Estimates for ideal, clean interfaces

ML-estimated r2SCAN+rVV10 gives monoclinic Bi2In4S9 (100) on a zinc-blende BeTe (100) substrate a work per unit area to separate the interface into two free surfaces of 0.55 J/m^2.
ML-estimated r2SCAN+rVV10 gives cubic YPd3 (100) on a fcc Co (100) substrate a work per unit area to separate the interface into two free surfaces of 3.4 J/m^2.
ML-estimated r2SCAN+rVV10 predicts that Ibam V6Si5(010) on I4/mmm VNi3(001) has a work per unit area to separate the interface into two free surfaces of 5.06 J/m^2.
ML-estimated r2SCAN+rVV10 predicts that hexagonal Pt2Si3 (0001) on a hexagonal MoN (11-20) substrate has a work per unit area to separate the interface into two free surfaces of 3.2 J/m^2.
ML-estimated r2SCAN+rVV10 gives orthorhombic YSi (010) on a hexagonal Y5Ge3 (10-10) substrate a work per unit area to separate the interface into two free surfaces of 1.85 J/m^2.
ML-estimated r2SCAN+rVV10 predicts that face-centered cubic Ag (100) on an orthorhombic BaPdS2 (010) substrate (remark: this method failed a lab check: work of separation) has a work per unit area to separate the interface into two free surfaces of 0.86 J/m^2.
ML-estimated r2SCAN+rVV10 predicts that monoclinic Co2Al9 (011) on a cubic FeCo (110) substrate has a work per unit area to separate the interface into two free surfaces of 3.67 J/m^2.
ML-estimated r2SCAN+rVV10 predicts that I4/mcm CuAl2(211) on Imm2 Cu2SnTe3(010) has a work per unit area to separate the interface into two free surfaces of 1.07 J/m^2.